Estimates, from a fitted model

ML-estimated direct gap [electronvolts]
TaTlCu2Se6 | 1.22
Mg₂.₉₂Zn₀.₀₈As₂ | 1.97
(VH3OH3)3Sb2I9 | 2.13
Cs₂AgBiBr₂.₃₇I₃.₆₃ | 2.19
RbAg2P2 | 1.47
Mn₆Te₁₀As | 0.53
Cs₂SbI₅ | 1.77
Sr₂ZnAs₂ | 1.41
Lu₀.₉₇Cr₀.₀₃WO₄ (P2/c, No. 13) | 1.77
Si₀.₀₈P₀.₉₂ | 2.18
Cs₂Eu₃S₈Sn₂ | 2.01
CuSe₀.₉₄Te₀.₀₆O₃ (Pnma, No. 62) | 2.45
K2PtN2 | 1.70
TaPO (P2₁/c, No. 14) | 1.29
Rh(SiP)₃ | 1.79
Zn₃Al₀.₅Ga₁.₅Si₆O₁₈ | 6.73
BaNdCuSe3 | 2.09
VPb₀.₉₄Ba₀.₀₆O₃ | 1.98
RuTe₃O | 0.69
NiMoS₄ | 1.10
Pt0.4Sn0.6S | 1.35
Cs₂AgBiBr₀.₈₅I₅.₁₅ (Fm3̄m, No. 225) | 2.03
Li₃NaTe₂ | 3.43
Eu₃Tl₂Sn₂O₈ | 1.89
SnGeS₄ | 3.30
ZnFe₀.₇Ga₁.₃O₄ | 3.03
NiAl₂S₄ | 1.82
Rb3Sc2Cl9 | 5.30
Na2MgO2 | 4.89
Sr₂TaBiO₆ | 3.51
Cs2AgBiBr1.88I4.12 | 2.13
Ce₀.₈₅Y₀.₁₅N | 0.83